Machine-learning estimates, not calculations

estimated r2SCAN+rVV10 predicts that the HgIn (011̄2) (R3̄m)/Hf₂Te (001) (C2/m) interface has a work per unit area to separate the interface into two free surfaces of 1.13 J m-2.

estimated r2SCAN+rVV10 gives the Na₄OI₂ (001) (I4/mmm)/RuSb₂ (110) (Pnnm) interface a work per unit area to separate the interface into two free surfaces of 0.25 J m-2.

estimated r2SCAN+rVV10 predicts that the AuSn (0001) (P6₃/mmc)/MoP₂ (111) (Cmc2₁) interface has a work per unit area to separate the interface into two free surfaces of 1.76 J m-2.

estimated r2SCAN+rVV10 predicts that the NaScO₂ (0001) (R3̄m)/4H SiC (0001)A interface has a work per unit area to separate the interface into two free surfaces of 1.06 J m-2.

estimated r2SCAN+rVV10 predicts that I4/mmm Sr2ZnN2(001) on P-4m2 InGaP2(112) [zincblende (110)] has a work per unit area to separate the interface into two free surfaces of 0.58 J m-2.

estimated r2SCAN+rVV10 gives Pnma LaScO3(001) on Cmcm AgCuS(010) a work per unit area to separate the interface into two free surfaces of 0.88 J m-2.

estimated r2SCAN+rVV10 gives C2/m NbAs2(20-1) on Fm-3m ScSb(100) a work per unit area to separate the interface into two free surfaces of 1.23 J m-2.

estimated r2SCAN+rVV10 gives the LuIr₂ (110) (Fd3̄m)/Pd₂Si (101̄0) (P6̄2m) interface a work per unit area to separate the interface into two free surfaces of 3.85 J m-2.

estimated r2SCAN+rVV10 gives the interface between La (111) and ZrSi (111) (remark: this method has passed no lab check, and failed one on pairs that react) a reversible work per unit area to separate the interface into two free surfaces of 2.35 J m-2.

estimated r2SCAN+rVV10 gives the Co₂MnAl (110) (Fm3̄m)/Zn (0001) (P6₃/mmc) interface a work per unit area to separate the interface into two free surfaces of 2.57 J m-2.

estimated r2SCAN+rVV10 predicts that the La₂BiO₂ (101) (I4/mmm)/B₄C (010) (Cm) interface (remark: this method failed a lab check: work of separation) has a work per unit area to separate the interface into two free surfaces of 2 J m-2.

estimated r2SCAN+rVV10 gives the WSi₂ (001) (I4/mmm)/W (100) (Pm3̄n) interface a work per unit area to separate the interface into two free surfaces of 5.13 J m-2.

estimated r2SCAN+rVV10 predicts that Cmc21 BaMgF4(010) on I41/amd ThCl4(101) has a work per unit area to separate the interface into two free surfaces of 0.41 J m-2.

estimated r2SCAN+rVV10 predicts that the TiIr₃ (110) (Pm3̄m)/ZnGa₂Se₄ (100) (I4̄) interface (remark: this method failed a lab check: work of separation) has a work per unit area to separate the interface into two free surfaces of 1.93 J m-2.

estimated r2SCAN+rVV10 predicts that Hf(0001) on Ti-ended PbTiO3(100) (tetragonal perovskite structure) (remark: this method failed a lab check: a work of adhesion's change between two substrates) has a reversible work per unit area to separate the interface into two free surfaces of 3.11 J m-2.

estimated r2SCAN+rVV10 predicts that the NiB (010) (Cmcm)/LiRhO₂ (101̄4) (R3̄m) interface (remark: this method failed a lab check: work of separation) has a work per unit area to separate the interface into two free surfaces of 2.7 J m-2.

estimated r2SCAN+rVV10 predicts that the CuAu (001) (P4/mmm)/TiTc (110) (Pm3̄m) interface has a work per unit area to separate the interface into two free surfaces of 3.92 J m-2.

estimated r2SCAN+rVV10 predicts that the MnSb (101̄0) (P6₃/mmc)/ScAl₃N₄ (010) (Cm) [wurtzite (11-20)] interface (remark: this method failed a lab check: work of separation) has a work per unit area to separate the interface into two free surfaces of 1.06 J m-2.

estimated r2SCAN+rVV10 gives the Cr₃C₂ (001) (Pnma)/CaSnO₃ (101̄4) (R3̄) interface (remark: this method failed a lab check: work of separation) a work per unit area to separate the interface into two free surfaces of 2.87 J m-2.

estimated r2SCAN+rVV10 predicts that the Fe₃Al (100) (Fm3̄m)/BaSnO₃ (100) (Pm3̄m) interface (remark: this method failed a lab check: work of separation) has a work per unit area to separate the interface into two free surfaces of 2.99 J m-2.

estimated r2SCAN+rVV10 gives the NbSb₂ (201̄) (C2/m)/ThSe₂ (101) (Pnma) interface (remark: this method failed a lab check: work of separation) a work per unit area to separate the interface into two free surfaces of 0.45 J m-2.

estimated r2SCAN+rVV10 predicts that P6222 NbGe2(10-11) on P63mc CdS(10-10) (remark: this method failed a lab check: work of separation) has a work per unit area to separate the interface into two free surfaces of 0.91 J m-2.

estimated r2SCAN+rVV10 gives the AlB₂ (101̄2) (P6/mmm)/BeSe (110) (F4̄3m) interface (remark: this method failed a lab check: work of separation) a work per unit area to separate the interface into two free surfaces of 0.48 J m-2.

estimated r2SCAN+rVV10 gives La(001) on MgWO4(010) (wolframite structure) (remark: this method failed a lab check: a work of adhesion's change between two substrates) a reversible work per unit area to separate the interface into two free surfaces of 1.39 J m-2.

estimated r2SCAN+rVV10 predicts that P-3m1 CaMg2Bi2(0001) on P4/nmm AgLaOS(102) has a work per unit area to separate the interface into two free surfaces of 1.05 J m-2.

estimated r2SCAN+rVV10 gives Cmcm CaTi2O4(001) on P4/mmm Sr2Nb5O9(001) a work per unit area to separate the interface into two free surfaces of 1.56 J m-2.

estimated r2SCAN+rVV10 predicts that the Nb₂B₃ (010) (Cmcm)/TaB (010) (Cmcm) interface has a work per unit area to separate the interface into two free surfaces of 7.46 J m-2.

estimated r2SCAN+rVV10 predicts that the MgSiN₂ (100) (Pna2₁)/Nb₂O₅ (001) (C2/c) interface has a work per unit area to separate the interface into two free surfaces of 1.77 J m-2.

estimated r2SCAN+rVV10 gives the CaF₂ (111) (Fm3̄m)/SrMg₂As₂ (0001) (P3̄m1) interface a work per unit area to separate the interface into two free surfaces of 0.51 J m-2.

estimated r2SCAN+rVV10 predicts that the Ru₂B₃ (101̄0) (P6₃/mmc)/CdGeAs₂ (101) (I4̄2d) interface (remark: this method failed a lab check: work of separation) has a work per unit area to separate the interface into two free surfaces of 1.77 J m-2.

estimated r2SCAN+rVV10 predicts that the MgB₉N (0001) (R3̄m)/BaBr₂ (001) (Pnma) interface has a work per unit area to separate the interface into two free surfaces of 0.53 J m-2.

estimated r2SCAN+rVV10 predicts that F-43m ZnS(110) on P21/c Sr2B2O5(100) has a work per unit area to separate the interface into two free surfaces of 0.68 J m-2.